Estimates, from a fitted model

Columns: ML-estimated Debye temperature [K]; ML-estimated enthalpy of formation from the elements [eV/atom]
intermetallic HoCoNi4: 368 -0.31
Dy0.03Sm0.97: 166 -0.04
TeTaTiVHf: 269 -0.45
Ir<sub>2</sub>Cr<sub>2</sub>O<sub>7</sub>: 488 -1.51
CoLaBO: 411 -1.72
Ba<sub>2</sub>Cu<sub>2</sub>NiTi<sub>2</sub>O<sub>2</sub>: 265 -1.30
Mg<sub>2</sub>SiSnP<sub>4</sub>: 384 -0.47
Br<sub>7</sub>AuC<sub>6</sub>N<sub>4</sub>: 137 0.22
Zn<sub>2</sub>Ge<sub>4</sub>O: 288 -0.37
YbGe<sub>3</sub>Ir: 237 -0.62
Ca<sub>0.27</sub>Ba<sub>0.73</sub>TiGeO<sub>5</sub>: 434 -2.87
LaSr<sub>0.58</sub>Ba<sub>0.42</sub>NiO<sub>4</sub>: 373 -2.69
Ni<sub>4</sub>CdTm: 322 -0.36
Ir<sub>0.58</sub>Cr<sub>0.3312</sub>Zr<sub>0.0288</sub>Se<sub>2</sub>: 233 -0.49
Mn<sub>4</sub>BaSb<sub>12</sub> (Im-3): 232 -0.26
CeMn0.98Fe0.02Si3 (cerium manganese iron silicide): 402 -0.59